At the ML-RPBE level, a (100)-oriented BaO₃Pt surface (Pm3̄m) shows an E_ads(H) from RPBE of -0.98 eV.

According to ML-r²SCAN, a (101̄)-oriented CaP₃ surface (P1̄) has a DFT-r2SCAN adsorption energy of atomic carbon of 3.58 eV.

At the ML-r²SCAN level, a (0001)-oriented NiO₄Si surface (P3̄m1) shows a r2SCAN-calculated adsorption energy E_ads for NH₃ of -1.24 eV.

According to an ML model of the study of adsorption in HSE06 (starting from r2SCAN+rVV10's structures), the (001) surface of RbBaYSe3 (C2/m) has a ΔE_S* (HSE06) of 0.15 eV.

At the ML-RPBE level, a (111)-oriented Pd₉Si₄Sr surface (I4/mcm) shows a RPBE E_ad(CO) of -1.16 eV.

According to an ML model of the study of adsorption in HSE06+D4 (starting from r2SCAN's structures), a (100)-oriented AlFe₄Zr surface (F4̄3m) has a ΔE_ads(CO) at the HSE06-D4 level of -2.42 eV.

At the ML model of the study of adsorption in HSE06 (starting from r2SCAN's structures) level, a (116)-oriented Pd₆Sr surface (I4/mmm) shows a ΔE_ads(H₂O) at the HSE06 level of -0.71 eV.

At the ML-RPBE level, the (10-11) surface of LuCuP (P-6m2) shows an E_ads(C) from RPBE of 2.69 eV.

At the ML-r²SCAN level, a (101̄2)-oriented Hf₂Zn₆Zr surface (P6/mmm) shows a DFT-r2SCAN adsorption energy of atomic hydrogen of -0.81 eV.

At the ML-RPBE level, a (010)-oriented O₃PdRu surface (Pnma) shows a RPBE E_ad(OH) of 0.41 eV.

At the ML model of the study of adsorption in HSE06+D4 (starting from r2SCAN+rVV10's structures) level, a (100)-oriented P₄Zn surface (P2₁/c) shows a ΔE_ads(CO) at the HSE06-D4 level of -0.47 eV.

At the ML model of the study of adsorption in HSE06 (starting from r2SCAN's structures) level, a (0001)-oriented Na surface (R3̄m) shows a ΔE_H* (HSE06) of 0.05 eV.

At the ML-r²SCAN level, the (105) surface of LuCr2 (I41/amd) shows a r2SCAN-calculated adsorption energy E_ads for CO of -2.90 eV.

At the ML-RPBE level, a (110)-oriented Co₁₃Ni₃ surface (Pm3̄m) shows an E_ads(H) from RPBE of -0.42 eV.

According to ML-r²SCAN, a (0001)-oriented MnO₃Ti surface (R3̄) has a r2SCAN-calculated adsorption energy E_ads for CO of -0.54 eV.

At the ML model of the study of adsorption in HSE06+D4 (starting from r2SCAN's structures) level, a (111)-oriented Na₂SSe₂Zr surface (C2/m) shows an E_ads(H) from HSE06+D4 of 0.89 eV.